Output of a DFT surrogate for possibly hypothetical materials (not first-principles results).

According to an ML model of a dielectric-dependent hybrid + SOC, the interface of β-Al₀.₅In₀.₅GaO₃ with β-Ga₂O₃ (substrate: β-Ga₂O₃(2̄01)) (remark: this method failed a lab check) has an electron barrier from the first layer into the second of -0.10 eV. According to an ML model of a dielectric-dependent hybrid + SOC, the interface of β-(Al₀.₃₇₅Ga₀.₆₂₅)₂O₃ with β-(In₀.₁₂₅Ga₀.₈₇₅)₂O₃ (substrate: β-Al₀.₂₅Ga₁.₇₅O₃(001)) (remark: this method failed a lab check) has an electron barrier from the first layer into the second of -0.83 eV. At the ML model of a dielectric-dependent hybrid + SOC level, the interface of β-(Al₀.₆₂₅Ga₀.₃₇₅)₂O₃ with β-Al₀.₂₅In₀.₂₅Ga₁.₅O₃ (substrate: β-Al₀.₇₅In₀.₂₅GaO₃(010)) (remark: this method failed a lab check) shows an electron barrier from the first layer into the second of -1.31 eV. At the ML model of a dielectric-dependent hybrid + SOC level, the interface of β-AlGaO₃ with β-AlIn₀.₂₅Ga₀.₇₅O₃ (substrate: β-Al₀.₇₅Ga₁.₂₅O₃(2̄01)) (remark: this method failed a lab check) shows an electron barrier from the first layer into the second of -0.25 eV.